Surrogate-model predictions

[ML-HSE06] β-Si3N4, complex of B at a Si site and C in place of one N atom (remark: shallow levels aren't counted): -1/-2 ionization level above the VBM = 3.25 eV
[ML-estimated HSE06] GaSb in F-43m, vacancy-mediated zirconium diffusion, zinc-blende, on Ga's site, paired with a vacancy of Ga, charge 0: hopping barrier for long-range diffusion = 1.83 eV
[estimated HSE06] zinc-blende BAs, Ti-on-B substitution in the first coordination shell of Si substituting for B: equilibrium binding energy at the valence band's top = -0.34 eV
[estimated HSE06] hexagonal La2O3, N_O substitution beside magnesium substituting for lanthanum: binding energy (positive if they attract) (Mg_La(-1) + N_O(+5) → Mg_La–N_O(+4)) = 2.23 eV
[ML-estimated HSE06] bixbyite In2O3, Co atom at an interstitial site beside Ti substituting for In: reaction energy gain for Ti_In(+1) + Co_i(+1) → Ti_In–Co_i(+2) = -0.24 eV
[ML-HSE06] wurtzite AlN in P63mc, complex of Li in place of one Al atom and Sn substituting for Al (remark: shallow levels aren't counted): E_C − ε(+1/0) = 4.93 eV
[ML-estimated HSE06] InGaZnO4 in P2/m, Ta occupying one Zn site with a single Ge atom replacing Zn as its nearest neighbour, an ordered alloy (remark: shallow levels aren't counted): +3/+2 ionization level above the VBM = 2.9 eV
[estimated HSE06] β-Ga2O3, nearest-neighbour pair of C at an interstitial site and C occupying one Ga site: binding energy (positive if they attract) (between neutral defects) = 2.58 eV